Surrogate-model predictions

When F-43m InAs (110) grown on F-43m ScNiSb (110) is calculated with estimated r2SCAN+rVV10, the work of separation is 1.97 J/m². We ran estimated r2SCAN+rVV10 on P6/mmm YCu5 (10-10) grown on R-3m Ti5Al2C3 (0001) and found that its work of separation is 3.57 J/m². We ran estimated r2SCAN+rVV10 on R-3m PtCoO2 (01-12) grown on P-3m1 SnS2 (0001) (remark: this method failed a lab check: work of separation) and found that its work of separation is 0.76 J/m². When P6/mmm LaCu2 (10-11) grown on Fm-3m Pd (100) is calculated with estimated r2SCAN+rVV10, the work of separation is 3.94 J/m². When Pm-3m LiTl (100) grown on R-3c Cr2O3 (10-11) is calculated with estimated r2SCAN+rVV10 (remark: this method failed a lab check: work of separation), the work of separation is 2.27 J/m². We ran estimated r2SCAN+rVV10 on Nb (110) on top of Al-terminated 211 MAX-type Nb2AlC (0001) (remark: this method has passed no lab check, and failed one on pairs that react) and found that its work of separation is 4.08 J/m². When Cmcm NiB (111) grown on P4/mbm V3B2 (110) is calculated with estimated r2SCAN+rVV10, the work of separation is 5.09 J/m². We ran estimated r2SCAN+rVV10 on NiAl (110) on top of orthorhombic perovskite-type LaGaO3 (100) (remark: this method failed a lab check: a work of adhesion's change between two substrates) and found that its work of separation is 1.54 J/m². We ran estimated r2SCAN+rVV10 on Fm-3m ScS(100) on Pm-3m CsPbF3(100) (remark: this method failed a lab check: work of separation) and found that its work of separation is 0.54 J/m². When R-3m Pt2Te3(0001) on Im-3m Cr(100) is calculated with estimated r2SCAN+rVV10, the work of separation is 1.43 J/m². When R-3m Y2C (0001) grown on P-3m1 Mg3Nb6O11 (0001) is calculated with estimated r2SCAN+rVV10 (remark: this method failed a lab check: work of separation), the work of separation is 1.12 J/m². We ran estimated r2SCAN+rVV10 on Fm-3m HfN (100) grown on Pm-3n Nb3Sn (110) and found that its work of separation is 3.05 J/m².